Approximate values from a learned model for known or invented materials.

RhSc₂Sn (P2₁/m, monoclinic) by ML-r²SCAN -> plasma energy 2.9 eV
Bi₃S₂Sb₆Y₂ (C2/m, monoclinic) by ML-r²SCAN -> plasma energy 3.3 eV
LaZr3Al10Co3Au (C2/m) by ML-r2SCAN, from the Fermi surface -> average plasma frequency 2.5 eV
Zn2Au4AlSn (R-3m) by ML-r²SCAN -> plasma energy 7.5 eV
CoSe₄Sn (C2/m, monoclinic) by ML-r2SCAN+rVV10 -> plasma energy 2.6 eV
Ho4AsTe2Se (P2/m) by ML-r²SCAN -> plasma energy 3.6 eV
IrSr₂Zn₇ (P4̄m2, tetragonal) by ML-r²SCAN -> plasma energy 4.7 eV
ScTe₄Zr (P2/m, monoclinic) by ML-r2SCAN+rVV10 -> plasma energy 3.0 eV
Ag₆Au₃₂GaSi₃ (P1, triclinic) by ML-r²SCAN -> plasma energy 4.7 eV
CaYPd5Si2 (P4/mmm) by ML-r²SCAN -> plasma energy 3.9 eV
NdTc2B2 (Fddd) by ML-r²SCAN -> plasma energy 2.9 eV
Y2Zr5AlPtN3 (P-3) by ML-r²SCAN -> plasma energy 2.7 eV